Predictions of a model fitted to DFT for materials that may not exist (not calculations)

K/GaN(10-10) Schottky contact by ML-DFT (r2SCAN) -> specific interface energy γ$_i$ 1.45 J/m^2
NiAl/GaSb(100) Schottky contact by ML-DFT (r2SCAN) -> specific interface energy γ$_i$ 1.24 J/m^2